ML-DFT-r2SCAN gives the neutral nitrogen vacancy (V(N)) in Al₂CmN₃ in Cmc2₁, orthorhombic (N-rich) a formation energy E_f of 4.36 eV. ML-DFT-r2SCAN predicts that the neutral magnesium vacancy (V(Mg)) in MgO₄Se in P2₁/c, monoclinic (Mg-rich) has a formation energy E_f of 10.74 eV. ML-DFT-r2SCAN predicts that the neutral titanium vacancy (V(Ti)) in NiPTi in Pnma, orthorhombic (Ti-rich) has a formation energy E_f of 2.22 eV. ML-DFT-r2SCAN gives the neutral nickel vacancy (V(Ni)) in Al₆Ni₁₄Ta₅ in Fd3̄m, cubic (Ni-rich) a formation energy E_f of 1.20 eV. ML-HSE06+D3 gives the neutral selenium vacancy (V(Se)) in Se₃Y₂ in R3̄m, rhombohedral (Se-rich) a formation energy E_f of 4.50 eV. ML-DFT-r2SCAN predicts that the neutral copper vacancy (V(Cu)) in CdCu₂S₄Sn in P1̄, triclinic (Cu-rich) has a formation energy E_f of 0.58 eV. ML-DFT-r2SCAN gives the neutral antimony vacancy (V(Sb)) in Pd₃Sb in Pnma, orthorhombic (Sb-rich) a formation energy E_f of 2.60 eV. ML-DFT-r2SCAN gives the neutral silicon vacancy (V(Si)) in As₂Si₂Ti₅ in Cmce, orthorhombic (Si-rich) a formation energy E_f of 3.19 eV. ML-DFT-r2SCAN predicts that a neutral Pr vacancy in PrRuAl in Pnma (Pr-rich) has a formation energy E_f of 3.14 eV. ML-DFT-r2SCAN predicts that a neutral P vacancy in Ca4YO(PO4)3 in P21/m (P-rich) has a formation energy E_f of 12.72 eV. ML-DFT-r2SCAN gives the neutral nitrogen vacancy (V(N)) in ordered Al₀.₇₅Ga₀.₂₅N in Cm, monoclinic (N-rich) a formation energy E_f of 5.34 eV. ML-DFT-r2SCAN gives the neutral oxygen vacancy (V(O)) in Ba₂Hg₂Nb₂O₁₁Sr₂ in P1̄, triclinic (O-rich) a formation energy E_f of 2.26 eV. ML-DFT-r2SCAN predicts that a neutral N vacancy in Ti3BeN2 in Immm (N-rich) has a formation energy E_f of 4.14 eV. ML-DFT-r2SCAN gives a neutral Pt vacancy in Ni2Pd4Pt3 in I4/mmm (Pt-rich) a formation energy E_f of 1.41 eV. ML-DFT-r2SCAN gives the neutral indium vacancy (V(In)) in CuIn₂Y in P4/nmm, tetragonal (In-rich) a formation energy E_f of 1.25 eV. ML-DFT-r2SCAN predicts that the neutral selenium vacancy (V(Se)) in ordered BaCd₀.₅Zn₀.₅OSe in P3m1, trigonal (Se-rich) has a formation energy E_f of 3.39 eV. ML-DFT-r2SCAN gives the neutral lanthanum vacancy (V(La)) in LaO₇TaY₂ in R3, rhombohedral (La-rich) a formation energy E_f of 13.30 eV. ML-DFT-r2SCAN predicts that a neutral Te vacancy in NiNTe in P21/c (Te-rich) has a formation energy E_f of 1.42 eV. ML-r²SCAN+rVV10 predicts that the neutral bismuth vacancy (V(Bi)) in BiSY in Pnma, orthorhombic (Bi-rich) has a formation energy E_f of 0.46 eV. ML-DFT-r2SCAN gives the neutral gallium vacancy (V(Ga)) in Ga₁₄Se in R3m, rhombohedral (Ga-rich) a formation energy E_f of 0.14 eV. ML-DFT-r2SCAN gives the neutral hafnium vacancy (V(Hf)) in Ba₃Hf₂Se₇ in I4/mmm, tetragonal (Hf-rich) a formation energy E_f of 6.60 eV. ML-DFT-r2SCAN predicts that the neutral aluminum vacancy (V(Al)) in AlSiSr₂ in P2₁/m, monoclinic (Al-rich) has a formation energy E_f of 1.22 eV. ML-DFT-r2SCAN gives the neutral carbon vacancy (V(C)) in CEr₃Se₂ in Immm, orthorhombic (C-rich) a formation energy E_f of 1.94 eV. ML-DFT-r2SCAN predicts that the neutral nitrogen vacancy (V(N)) in N₂Zr₃ in R3̄m, rhombohedral (N-rich) has a formation energy E_f of 4.02 eV. ML-r²SCAN+rVV10 gives a neutral Sb vacancy in CsRb2Au3Sb2 in R-3m (Sb-rich) a formation energy E_f of 2.75 eV. ML-r²SCAN+rVV10 predicts that the neutral manganese vacancy (V(Mn)) in I₈Mn₂Zn₃ in P2₁/m, monoclinic (Mn-rich) has a formation energy E_f of 2.09 eV. ML-DFT-r2SCAN gives a neutral S vacancy in Na2Pd3S4 in Fmmm (S-rich) a formation energy E_f of 2.04 eV. ML-DFT-r2SCAN predicts that the neutral carbon vacancy (V(C)) in C₂O in I4/mmm, tetragonal (C-rich) has a formation energy E_f of 1.49 eV. ML-DFT-r2SCAN predicts that the neutral oxygen vacancy (Vac(O)) in LaO₈V₄Y in F4̄3m, cubic (O-rich) has a formation energy E_f of 5.93 eV. ML-DFT-r2SCAN gives the neutral oxygen vacancy (V(O)) in Ba₄In₃LiO₉ in P2₁/c, monoclinic (O-rich) a formation energy E_f of 3.31 eV. ML-DFT-r2SCAN predicts that the neutral thulium vacancy (V(Tm)) in P₂Pt₂Tm in I4/mmm, tetragonal (Tm-rich) has a formation energy E_f of 3.30 eV. ML-DFT-r2SCAN gives the neutral sulfur vacancy (V(S)) in Li₃S₄Sb in I4̄2m, tetragonal (S-rich) a formation energy E_f of 1.26 eV.